Estimates, from a fitted model

Table. ML-estimated volume per atom [Å³].
Ge₃NbO₉Tl (P-6c2, No. 188) = 15.36
RbVOF₄ = 15.77
P₄Zn₂Au = 18.57
ZrSbSe₂F₆ (P2₁2₁2₁, No. 19) = 19.40
MnH4CeOSn = 12.52
Hg₃H₂Se₂ = 20.7
KTb(WO₄)₂ = 13.29
K₂Ga₂Pd = 28.0
Rb₉TlW₂O₆F₁₂ = 19.22
SmMgSF = 17.83
CoHfMoO₆ = 11.68
Rb₀.₇₅K₀.₂₅BrO₃ = 18.07
K₂RbVBr₆ = 33.5
Ba6Zr4Ti2TeO20 = 14.33
MnSnC₃ClF₆ = 16.56
Fe₂C₁₅Br₂N₈O = 18.55
Rh₈Rb = 16.20
Na₃Sr₃InAs₄ = 27.8
KBi = 39.1
CsYCdTe₃ (Cmcm, No. 63) = 37.0
Re₀.₈₈Os₀.₁₂ = 14.56
TiAgAsO₅ = 12.70
KCdH₈Ir₂C₄O₁₈ = 11.11
Ba₂Fe₃AsP₆O₂₄ = 13.11